Estimates, from a fitted model

Columns: ML-estimated transverse sound velocity [km/s]; ML-estimated heat of formation [eV/atom]; ML-estimated bulk modulus B [GPa]
Hg<sub>2</sub>GaLaTe<sub>5</sub> | 1.49, -0.70, 33
SnGa<sub>2</sub>ZnAs<sub>4</sub> | 2.70, -0.32, 67
CoYSrO<sub>4</sub> | 3.56, -2.80, 140
TiFeSb | 2.89, -0.45, 110
SnSr<sub>2</sub>As<sub>2</sub> | 2.33, -0.99, 46
Ni<sub>4</sub>Sb<sub>7.9</sub>Sn<sub>4.1</sub> | 2.32, -0.24, 74
BaBr<sub>0.02</sub>Cl<sub>1.98</sub> | 1.93, -2.98, 32
LiKF<sub>2</sub> | 3.04, -3.07, 42